Machine-learning estimates, not calculations

- TiN(100)/Rh(111) interface: ML-predicted r²SCAN+rVV10 work of separation 2.9 J/m²
- AuSn4(010)/FeP2(101) interface: ML-predicted r²SCAN+rVV10 (remark: this method failed a lab check: work of separation) work of separation 1.65 J/m²
- Bi(0001)/Re(0001) interface: ML-predicted r²SCAN+rVV10 work of separation 1.49 J/m²
- Pm-3m Ba3SnO(111) on R-3m RbDyO2(10-14): ML-predicted r²SCAN+rVV10 (remark: this method failed a lab check: work of separation) work of separation 0.95 J/m²
- LaOBr(001) with a Li(110) overlayer: ML-predicted r²SCAN+rVV10 (remark: this method failed a lab check: a work of adhesion's change between two substrates) work of separation 0.44 J/m²
- Amm2 BaTiO3(010) on P2/c GdTaO4(001): ML-predicted r²SCAN+rVV10 work of separation 1.62 J/m²
- Fe2B(001)/Cs2ZrCl6(100) interface: ML-predicted r²SCAN+rVV10 (remark: this method failed a lab check: work of separation) work of separation 0.23 J/m²
- KErTe2(10-11)/SrMg2As2(10-11) interface: ML-predicted r²SCAN+rVV10 work of separation 0.53 J/m²
- YRh2(111)/PtTe(0001) interface: ML-predicted r²SCAN+rVV10 work of separation 2.05 J/m²
- Pt2Si(100)/Nb3Se4(10-10) interface: ML-predicted r²SCAN+rVV10 work of separation 1.61 J/m²
- P4/mmm NbRu(101) on Fm-3m DyH2(111): ML-predicted r²SCAN+rVV10 work of separation 2.65 J/m²
- Au(110)/TaTe4(110) interface: ML-predicted r²SCAN+rVV10 work of separation 0.89 J/m²
- TiAlN2(110) [rock salt (100)]/SmRh(111) interface: ML-predicted r²SCAN+rVV10 work of separation 2.26 J/m²
- TaTe2(20-1)/SiS2(100) interface: ML-predicted r²SCAN+rVV10 (remark: this method failed a lab check: work of separation) work of separation 0.16 J/m²
- CoSi2(111)/NiTe2(0001) interface: ML-predicted r²SCAN+rVV10 work of separation 1.45 J/m²
- I4/mmm ZrAl3(001) on Pm-3m CuAu3(100): ML-predicted r²SCAN+rVV10 work of separation 3.81 J/m²
- Ti2O3(01-12)/PtSi(011) interface: ML-predicted r²SCAN+rVV10 work of separation 1.56 J/m²
- Pm-3m Ti3AlN(111) on Im-3m Na(110): ML-predicted r²SCAN+rVV10 work of separation 1.25 J/m²
- ScAl3(110)/ZrS3(001) interface: ML-predicted r²SCAN+rVV10 (remark: this method failed a lab check: work of separation) work of separation 1.77 J/m²
- Ta(111)/BeTe(100) interface: ML-predicted r²SCAN+rVV10 (remark: this method failed a lab check: work of separation) work of separation 2.59 J/m²
- R-3m NaRhO2(0001) on Cmc21 Ge2ON2(110): ML-predicted r²SCAN+rVV10 work of separation 1.39 J/m²
- NbB(010)/NbAs2(20-1) interface: ML-predicted r²SCAN+rVV10 work of separation 3.67 J/m²
- ZrRh3(100)/TiPtGe(110) interface: ML-predicted r²SCAN+rVV10 (remark: this method failed a lab check: work of separation) work of separation 4.27 J/m²
- R-3m PtCoO2(01-12) on Fm-3m Pb(111): ML-predicted r²SCAN+rVV10 work of separation 1.56 J/m²
- V6C5(0001)/Bi4Te3(10-14) interface: ML-predicted r²SCAN+rVV10 (remark: this method failed a lab check: work of separation) work of separation 1.78 J/m²
- VRh3(111)/TiAl3(101) interface: ML-predicted r²SCAN+rVV10 work of separation 4.43 J/m²
- PdGe(101)/Nb2Se(001) interface: ML-predicted r²SCAN+rVV10 work of separation 1.42 J/m²
- I4/mcm Ta5Ge3(110) on P-3m1 La2O3(0001): ML-predicted r²SCAN+rVV10 (remark: this method failed a lab check: work of separation) work of separation 2.21 J/m²
- Li2Se(110)/Cu2CdGeTe4(001) interface: ML-predicted r²SCAN+rVV10 work of separation 0.52 J/m²
- Pmc21 AlGaN2(100) [wurtzite (11-20)] on I4/mmm Ba4Sb2O(001): ML-predicted r²SCAN+rVV10 work of separation 1.03 J/m²
- CdAs2O6(10-11)/MgSiN2(120) interface: ML-predicted r²SCAN+rVV10 work of separation 1.89 J/m²
- ZnGa2O4(001) with a Ni(111) overlayer: ML-predicted r²SCAN+rVV10 (remark: this method failed a lab check: a work of adhesion's change between two substrates) work of separation 1.67 J/m²